Machine-learning estimates for possibly hypothetical materials (not calculations)

Compound & Space group & Case & Method & Remark & Result \\
\hline
triclinic YMg8Sc3S3Br4O9 & #2 & - & ML-r²SCAN + SOC & - & VB spin splitting 0.00 meV \\
monoclinic Ba2CdSe3 & #9 & missing selenium atom, under the most favorable growth conditions for the defect & ML-r²SCAN+rVV10 with HSE06 band edges & further charges may be stable & E_form at the VBM (q = +1) 0.44 eV \\